A fitted model's guesses for possibly hypothetical materials

compound  symmetry  functional  average electron effective mass [m₀]
TlEuF6  R-3  ML-HSE06 with spin-orbit coupling where it matters, over all directions  11.2
Ca(SH)Br  P63mc  ML-r²SCAN+rVV10  0.91
LaBiS3  P21/m  ML-HSE06 with spin-orbit coupling where it matters, over all directions  0.58
Ag3VS4  Fmmm  ML-r2SCAN meta-GGA  3.2
SrTi15O31  P1  ML-r2SCAN meta-GGA  10.2
LiSc4AlS8  F-43m  ML-r²SCAN, over all directions  0.43
Li6MgTe4  P42/nmc  ML-r²SCAN, over all directions  0.42
Ca2ZnCu3S6O24  Cmc21  ML-r²SCAN+U  16.6
RbKPbSnBr2Cl4  P-1  ML-r²SCAN+rVV10  0.48
U2ReSbTe2O18  P321  ML-r2SCAN meta-GGA  11.6
Cs2GeCl2Br4  I4/mmm  ML-r²SCAN+rVV10  0.44
BaLa2Se4  Cmcm  ML-r²SCAN+rVV10  0.63
arsenic  Pm  ML-r²SCAN+rVV10  0.31
SrV2F12  P21  ML-r²SCAN+U  27.0
K2LiRh3F12  R-3m  ML-r2SCAN meta-GGA  6.7
CuLaCr4S8  F-43m  ML-r2SCAN meta-GGA  0.83